Surrogate-model predictions

crystal & symmetry & case & theory & binding energy (attraction positive) for Ba_Hf(-2) + C_i(+4) → Ba_Hf–C_i(+2) [eV] \\
\hline
HfZrO4 & Pc & complex of substitutional Ba on the Hf sublattice and a C atom at an interstitial site, an ordered alloy & surrogate HSE06 & 2.01 \\